Estimates, from a fitted model

# ML-estimated volume per atom [Å³]; ML-estimated energy of formation [eV/atom]; ML-estimated modulus of compression [GPa]; ML-estimated Debye temperature Θ_D [kelvins]; ML-estimated highest phonon frequency [cm⁻¹]
monoclinic Fe2AsH2CO7 (space group P21/c, no. 14) | 10.78 -1.4 64 399 2400
RhNdAl4 | 18.15 -0.71 101 405 380
PdCd0.15Pb3.85 | 25.8 -0.14 53 135 130
Mg3Ga6Fe2 | 16.26 -0.18 84 343 320
Ni3H20C12Br2Cl8O2 | 13.62 -0.36 10.7 221 3100
Tl3In3Hg2Te8 | 32.1 -0.33 21.3 127 180
F6H2Mo | 12.26 -2.2 14.4 279 1800
rhombohedral CsLaO2 (space group R-3m, no. 166) | 21.2 -2.9 67 270 410
AlP3N3I3Cl6 | 28.3 -0.73 11.6 152 1100
Ba7Al6PdF34 | 14.15 -3.9 47.9 320 710
Ga0.99Al0.01H3 | 12.87 0.16 9.6 266 2500
PdC4S2I2 | 24.3 0.24 13.3 154 1700
NaBMo4Cl4O12 | 16.97 -1.9 25.9 263 1300
Ba0.9Sr0.1RuO3 | 13.56 -2.1 133 357 650
V4ZnGa12 | 15.39 -0.17 107 399 300
Fe2H8Cr3N2O12 | 9.47 -1.4 76 489 2600
Ba2AgPS10 | 25.2 -0.9 29.2 225 620
CaSi0.01Ga0.99Ir | 19.39 -0.62 106 248 270
Ce3InCoS7 | 22.8 -1.8 60 261 370
CClH2O3Sr | 12.45 -1.8 38.8 341 3200
monoclinic In4SnO7 (space group Pc, no. 7) | 13.34 -1.8 140 363 680
TmAs5O14 | 13.19 -1.8 66 386 1000
Cd4S6Br6O13 | 19.74 -1.2 18.4 183 1000
HoSiPt3 | 16.84 -1.1 171 253 360